Machine-learning estimates, not calculations

Within ML-DFT-HSE06, Mn on Al's site next to Ti on Al's site in wurtzite AlN (P63mc) (remark: shallow levels aren't counted) is found to have a transition level ε(0/-) measured from the VBM of 4.03 eV.